Crystal, Symmetry, Theory, Lightness (L*)
Mg3AgMn2, P4/mmm, ML-r2SCAN, 87
Al4Pd4Zn5, #87, ML-r2SCAN, 84
Mo4Nb5, #139, ML-r2SCAN, 82
MoTa4OSe9, #160, ML-r2SCAN+U, 64
MoNiHfBr, #12, ML-r2SCAN, 72
GdPtTl, P-62m, ML-r2SCAN, 77
SnGaPt2, #160, ML-r2SCAN, 78
Bi2Nb2O, #123, ML-r2SCAN+U, 77
MoTiAs2, #123, ML-r2SCAN, 79
AlNi2Tb2, #99, ML-r2SCAN, 80
Sc4AsAg3, P4/mmm, ML-r2SCAN, 68
AuNi4Ru, #216, ML-r2SCAN, 86
AuZrY2, #44, ML-r2SCAN, 79
Ag5SbS6, #12, ML-r2SCAN, 56
GaPd2YSi, #129, ML-r2SCAN, 79
Ba9Zn6Ag3B3Au8, #107, ML-r2SCAN, 78
GaAu3Ba4, #25, ML-r2SCAN, 73
Zn5Rh2La4, #10, ML-r2SCAN, 80
MnHfIr6, Cmmm, ML-r2SCAN, 82
Zr2Ni2SnHgRu3, P3m1, ML-r2SCAN, 77
Sn3Ta6SrSb3, #191, ML-r2SCAN, 74
YTi3Zn5Pd, P1, ML-r2SCAN, 78
Ru9YLa2, #166, ML-r2SCAN, 84
NiRuSm, #129, ML-r2SCAN, 82
Pr7Mg7Zn2In7Ag3, P2/m, ML-r2SCAN, 81
Mo2Ta2Zr, #63, ML-r2SCAN, 78
Rh3Pt8AgCo12, #123, ML-r2SCAN, 85
AlIr4V3, #123, ML-r2SCAN, 81
Au4Ni2La3, #12, ML-r2SCAN, 78
MnGa6Mg12, #148, ML-r2SCAN, 91
GaSc4C2O, #187, ML-r2SCAN, 71
Ag3Pd4Sb2, #12, ML-r2SCAN, 77